Estimated by a model fitted to DFT

4H-SiC, O interstitial paired with the Cu interstitial (O_i–Cu_i) by ML-estimated DFT-HSE06 -> binding energy (positive if they attract) (between neutral defects) 0.89 eV